Properties predicted by machine learning for real and hypothetical materials

[ML-r2SCAN+rVV10] amorphous MgSiZrOxNy (Mg:Si:Zr = 49:39:12, O:N = 88:12) (remark: a learned potential made the glass): density = 3.23 g/cm³
[ML-r2SCAN] amorphous Ti0.5W0.31Si0.19 (remark: a learned potential made the glass): density = 8.91 g/cm³
[ML-r2SCAN+rVV10] amorphous In69Si24Ga7 oxide (remark: a learned potential made the glass): density = 5.71 g/cm³
[ML-r2SCAN+rVV10] amorphous Ge0.16Te0.31S0.53 (remark: a learned potential made the glass): density = 3.76 g/cm³